Estimates from a network trained on simulations.

| Crystal | Symmetry | Theory | Estimated band gap [eV] |
|---|---|---|---|
| Ca$_{2}$Pd$_{4}$P$_{3}$ | I$\bar{4}$m2, #119 | ML-r2SCAN | 0.00 |